Surrogate-model predictions for known or invented materials (not simulated directly)

We ran ML-r²SCAN+U+rVV10 on PdMn₂F₁₂ (R3̄, no. 148) and found that its bulk modulus is 31.6 GPa.
When Mg₄NiPd₃ (R3̄m, no. 166) is calculated with ML-r²SCAN, the bulk modulus is 102 GPa.
When LaTb₂Ge₆ (I4̄m2, no. 119) is calculated with ML-r²SCAN, the bulk modulus is 76 GPa.
We ran ML-r²SCAN+rVV10 on Sr3TeS2 (Immm) and found that its bulk modulus is 46.1 GPa.